(013) orthorhombic MgZnGe3C2N8 surface (I212121) by ML-r²SCAN → IP 5.46 eV
β-Ga2O3/β-Al1.25In0.5Ga0.25O3 heterojunction, strained to β-Al0.25In0.25Ga1.5O3 (010) by an ML model of a dielectric-dependent hybrid+SOC (remark: this method failed a lab check) → valence band offset of β-Ga2O3 with respect to β-Al1.25In0.5Ga0.25O3 0.17 eV
orthorhombic BaScI5 (Cmcm) by ML-HSE → estimated E_gap 2.63 eV
tetragonal Li3NbV2Fe6P6 (P4/nmm) by ML-r²SCAN → electrical resistivity at 300 K 65 uOhm cm
orthorhombic Y15Sc2Mn5C23 (Fmmm) by ML-HSE → estimated E_gap 0.00 eV
tetragonal SmErTe2 (P4/mmm) by ML-r2SCAN+rVV10 → shear modulus 27.6 GPa
GeAsS (P-1) by ML-r2SCAN+rVV10 → direction-averaged phonon thermal conductivity of the isotopically pure crystal at 300 K from the Boltzmann transport equation with r2SCAN 8.5 W m-1 K-1
orthorhombic AuSbS3 (Pnma) by ML-vdW-DF3-opt2 → enthalpy of formation -0.11 eV per atom
tetragonal CuB3P2Se2 (P-4m2) by ML-HSE (remark: without LO-TO splitting) → highest phonon wavenumber at q = 0 (without LO–TO splitting) 767 cm⁻¹
rhombohedral Th4N3 (R-3m) by ML-r²SCAN → electrical resistivity at 300 K 35.8 uOhm cm
amorphous Sn69Zn21Ge10 oxide by ML-r2SCAN+rVV10 (remark: a learned potential made the glass) → Young's modulus 118 GPa
CuAu (101) in contact with SrO (001) (rock salt structure) by ML-r2SCAN+rVV10 with HSE06 band edges → n-type barrier height 2.77 eV
(110) tetragonal MnCl2 surface (P42/mnm), from the bulk band edges by ML-HSE → IP 8.10 eV
Cd-doped Co at 400 K by ML-r²SCAN → grain boundary segregation free energy -0.68 eV
triclinic C15H16INO (P-1), at 300 K by ML-r²SCAN → isotopically pure lattice thermal conductivity 1.29 W m-1 K-1
orthorhombic Sr2DyCu3O7 (Pmmm) by ML-r²SCAN → bare plasma frequency ω_pl 2.36 eV
cubic perovskite CsMnCl3 by ML-r2SCAN+U+rVV10 and HSE06 → electronic dielectric constant 3.11
(001) tetragonal MoRh3Al2 surface (P4/mmm) by ML-GGA-PBEsol → workfunction 4.20 eV
β-Al1.25In0.25Ga0.5O3/β-Al0.75In0.5Ga0.75O3 heterojunction, strained to β-Ga2O3 (−201) by an ML model of a dielectric-dependent hybrid+SOC (remark: this method failed a lab check) → valence band offset of β-Al1.25In0.25Ga0.5O3 with respect to β-Al0.75In0.5Ga0.75O3 -0.44 eV
amorphous Zr16Te84 by ML-r2SCAN+rVV10 (remark: a learned potential made the glass) → energy of formation ΔE_f -0.17 eV per atom
orthorhombic Nb3V2Rh (Cmmm) by ML-r²SCAN → estimated E_gap 0.00 eV
rhombohedral YMg3Bi3 (R-3), Bi vacancy by ML-DD-RSH-CAM (remark: further charges may be stable) → donor level (+/0) above E_v 0.70 eV
(111) argyrodite Ag8GeS6 surface by ML-r²SCAN → surface energy per unit area 0.34 J/m^2
monoclinic Pd6HfSb2 (C2/m) by ML-r²SCAN → enthalpy of formation -0.55 eV per atom